Surrogate-model predictions

Task: estimate the surrogate r²SCAN+rVV10 result for an orthorhombic Nb3B4(101)/hexagonal NbN(10-10) stack.
Answer: work of separation 2.5 J/m2

Task: estimate the surrogate r²SCAN+rVV10 result for a CsCl-type PrHg(111)/cubic PtAl(110) stack.
Answer: work of separation 2.9 J/m2

Task: estimate the surrogate r²SCAN+rVV10 result for a cubic Nb3Ge(110)/cubic Mo3Ga(110) stack.
Answer: work of separation 5.8 J/m2

Q: What does surrogate r²SCAN+rVV10 give for a cubic RbF(100)/cubic Mg2Sn(110) stack?
A: The work of separation is 0.6 J/m2.

Task: estimate the surrogate r²SCAN+rVV10 result for a rhombohedral PdCoO2(0001)/orthorhombic Ag2BaSnSe4(001) stack (remark: this method failed a lab check: work of separation).
Answer: work of separation 2.4 J/m2

Q: What does surrogate r²SCAN+rVV10 give for Fd-3m HfMo2(100) on Fd-3m LaRh2(100)?
A: The work of separation is 5.3 J/m2.

Task: estimate the surrogate r²SCAN+rVV10 result for a fcc Pd(100)/rhombohedral NaInS2(10-11) stack (remark: this method failed a lab check: work of separation).
Answer: work of separation 1.7 J/m2

Task: estimate the surrogate r²SCAN+rVV10 result for Cmcm NbB(010) on I4/mcm KInTe2(110) (remark: this method failed a lab check: work of separation).
Answer: work of separation 2.1 J/m2

Task: estimate the surrogate r²SCAN+rVV10 result for an A15 Cr3Si(110)/cubic SrS(100) stack (remark: this method failed a lab check: work of separation).
Answer: work of separation 1.6 J/m2

Q: What does surrogate r²SCAN+rVV10 give for a tetragonal TiAl(110)/cubic AlAs(110) stack (remark: this method failed a lab check: work of separation)?
A: The work of separation is 1.8 J/m2.

Q: What does surrogate r²SCAN+rVV10 give for a cubic LaCd(110)/tetragonal CuInS2(110) stack (remark: this method failed a lab check: work of separation)?
A: The work of separation is 2 J/m2.

Task: estimate the surrogate r²SCAN+rVV10 result for a monoclinic TiO(20-1)/rutile RuO2(110) stack.
Answer: work of separation 3.9 J/m2

Task: estimate the surrogate r²SCAN+rVV10 result for a η′-Cu6Sn5(001)/orthorhombic Co2Si(101) stack.
Answer: work of separation 3 J/m2

Q: What does surrogate r²SCAN+rVV10 give for a MAX-phase Ti2AlN(0001)/tetragonal Zr5Te4(100) stack?
A: The work of separation is 2 J/m2.

Task: estimate the surrogate r²SCAN+rVV10 result for an orthorhombic LaRh(010)/cation-ordered rock-salt Li3NbO4(110) stack (remark: this method failed a lab check: work of separation).
Answer: work of separation 1 J/m2

Q: What does surrogate r²SCAN+rVV10 give for a cubic AuZn(110)/hexagonal LiO(10-10) stack (remark: this method failed a lab check: work of separation)?
A: The work of separation is 1.3 J/m2.